# Values estimated by a neural network for known or invented materials

ML-r2SCAN meta-GGA gives V2MoCr (space group F-43m, no. 216) a single-crystal elastic constant C11 of 307 GPa. ML-r2SCAN meta-GGA gives Sr2YZn4GaCu2 (space group P2_1, no. 4) a single-crystal elastic constant C11 of 84 GPa. ML-r2SCAN meta-GGA predicts that Zr4IrGa (space group P4/mcc, no. 124) has a single-crystal elastic constant C11 of 161 GPa. ML-r2SCAN+rVV10 predicts that As2S5 (space group C2/m, no. 12) has a single-crystal elastic constant C11 of 26 GPa. ML-r2SCAN meta-GGA predicts that Mg2Al3Cr6SnRu8 (space group P4/mbm) has a single-crystal elastic constant C11 of 301 GPa. ML-r2SCAN meta-GGA gives NiGe2N2 (space group I4/mmm, no. 139) a single-crystal elastic constant C11 of 276 GPa. ML-r2SCAN meta-GGA gives Hf3Au4 (space group I4/mmm) a single-crystal elastic constant C11 of 207 GPa. ML-r2SCAN meta-GGA gives Be2ZnAsN (space group P4/mmm, no. 123) a single-crystal elastic constant C11 of 275 GPa. ML-r2SCAN meta-GGA predicts that Ca6Zn9Ag18Pt2Cl (space group P4/mmm) has a single-crystal elastic constant C11 of 108 GPa. ML-r2SCAN meta-GGA gives Y5Ir2Zn (space group Pmn2_1, no. 31) a single-crystal elastic constant C11 of 103 GPa. ML-r2SCAN meta-GGA predicts that Cs5LaTa5Ge5 (space group Amm2, no. 38) has a single-crystal elastic constant C11 of 75 GPa. ML-r2SCAN meta-GGA gives Y2La3Ni2 (space group Cmmm, no. 65) a single-crystal elastic constant C11 of 63 GPa. ML-r2SCAN+rVV10 predicts that Rb6IBr5 (space group C2/m, no. 12) has a single-crystal elastic constant C11 of 24 GPa. ML-r2SCAN+U predicts that CdNi2F6 (space group P-31m, no. 162) has a single-crystal elastic constant C11 of 163 GPa. ML-r2SCAN meta-GGA gives LaPdAgSn2 (space group P4/nmm, no. 129) a single-crystal elastic constant C11 of 130 GPa. ML-r2SCAN+rVV10 gives AgPTe3F6 (space group C2/m) a single-crystal elastic constant C11 of 50 GPa. ML-r2SCAN meta-GGA predicts that Sc5IrPt4 (space group P4/mmm) has a single-crystal elastic constant C11 of 203 GPa. ML-r2SCAN+rVV10 gives Ba2IrPdN (space group P4/mmm, no. 123) a single-crystal elastic constant C11 of 112 GPa. ML-r2SCAN meta-GGA predicts that Y2W3Mo4 (space group P-3m1, no. 164) has a single-crystal elastic constant C11 of 292 GPa. ML-r2SCAN meta-GGA predicts that La2Rh3TiP4 (space group P-4m2, no. 115) has a single-crystal elastic constant C11 of 222 GPa. ML-r2SCAN meta-GGA gives Zn20Cu8Pd2Au5 (space group P-1) a single-crystal elastic constant C11 of 189 GPa. ML-r2SCAN meta-GGA predicts that V5NbIr2 (space group P-4m2, no. 115) has a single-crystal elastic constant C11 of 479 GPa. ML-r2SCAN+rVV10 gives Ra5Ga2N4 (space group Cmce) a single-crystal elastic constant C11 of 68 GPa. ML-r2SCAN meta-GGA predicts that FeMgIrAl (space group R3m, no. 160) has a single-crystal elastic constant C11 of 254 GPa.